Formula, Space group, Functional, Remark, Estimated band-gap energy [eV]
monoclinic C3H6BrLiN2, P2_1/c, ML-HSE06 hybrid DFT, -, 6.0
Ba2BeZrS5, Cmc21, ML-HSE06 hybrid DFT, -, 1.8
tetragonal Mg2CdZnTe4, P-4, ML-HSE06 hybrid DFT, -, 2.6
orthorhombic RbLaMgSe3, Cmcm, ML-HSE06 hybrid DFT, -, 3.3
orthorhombic InNOF4, Pbcm, ML-HSE06 hybrid DFT, -, 4.8
rhombohedral KICl2, R-3m, ML-HSE06 hybrid DFT, -, 3.1
tetragonal Ba2LiCaInTe3Se, P-42_1m, ML-HSE06 hybrid DFT, -, 1.1
triclinic Ag4(S2O7)(SO4), P1, ML-HSE06 hybrid DFT, -, 3.7
Zr2Ti3Pb5I12Cl18, I-4, ML-DD-RSH-CAM with spin-orbit coupling, -, 2.9
NiAg4Sb2, R-3m, ML-HSE06 hybrid DFT, -, 0.0
La2O2Se, P-3m1, ML-HSE06 hybrid DFT, -, 3.3
monoclinic SbLaBi2Se6, P2_1, ML-HSE06 hybrid DFT, -, 1.4
orthorhombic Rb2TeOF4, Cmcm, ML-HSE06 hybrid DFT, -, 6.5
AgCrTiS4, P2, ML-HSE06 hybrid DFT, -, 1.1
TlNd3S2, P3, ML-HSE06 hybrid DFT, 4f levels left out, 0.0
hexagonal W2Se3S3, P6mm, ML-GW (G₀W₀@r²SCAN), -, 1.6